Properties predicted by machine learning (not simulated directly).

Crystal	Method	Remark	Schottky barrier height for electrons [eV]
RuAl(110)–1L-MoSSe (S side down) interface	ML-r2SCAN+rVV10 with HSE06 band edges	this method failed a lab check	0.67
IrTe2–1L-ZrNCl interface	ML-r2SCAN+rVV10 with HSE06 band edges	this method failed a lab check	0.45
TaC(100)–1L-WS2 interface	ML-r2SCAN+rVV10 with HSE06 band edges	this method failed a lab check	0.22
ZrTe2–1L-WSi2N4 interface	ML-r2SCAN+rVV10 with HSE06 band edges	this method failed a lab check	2.01
Ni(100)–1L-SnSe interface	ML-r2SCAN+rVV10 with HSE06 band edges	this method failed a lab check	0.52
Ir(100)–1L-h-BN interface	ML-r2SCAN+rVV10 with HSE06 band edges	this method failed a lab check	3.79
monolayer ZrNCl on TaSe2	ML-r2SCAN+rVV10 with HSE06 band edges	this method failed a lab check	0.99
Sb(01-12)–1L-PbI2 interface	ML-r2SCAN+rVV10 with HSE06 band edges	this method failed a lab check	-0.01
ZrC(100)–1L-HfSe2 interface	ML-r2SCAN+rVV10 with HSE06 band edges	this method failed a lab check	0.17
NiSi2(110)–1L-SnO interface	ML-r2SCAN+rVV10 with HSE06 band edges	this method failed a lab check	1.51
TiSe2–1L-MoS2 interface	ML-r2SCAN+rVV10 with HSE06 band edges	this method failed a lab check	1.24
Zn(10-10)–1L-InSe interface	ML-r2SCAN+rVV10 with HSE06 band edges	this method failed a lab check	0.24
Nb(110)–1L-ZrS2 interface	ML-r2SCAN+rVV10 with HSE06 band edges	this method failed a lab check	0.60
VN(100)–1L-ZrS2 interface	ML-r2SCAN+rVV10 with HSE06 band edges	this method failed a lab check	0.31
monolayer TiS3 on Co(0001)	ML-r2SCAN+rVV10 with HSE06 band edges	this method failed a lab check	0.12
monolayer GaS on HfN(100)	ML-r2SCAN+rVV10 with HSE06 band edges	this method failed a lab check	0.57